# Learned estimates of DFT results for known or invented materials (not simulated directly)

With ML-r2SCAN + spin-orbit coupling, we obtain for Ag2P2O6 [P21/c] a SOC-induced conduction-band spin splitting of 0.0 meV.
Calculations on InNO3 [R3m] with ML-r2SCAN + spin-orbit coupling yield a SOC-induced conduction-band spin splitting of 0.0 meV.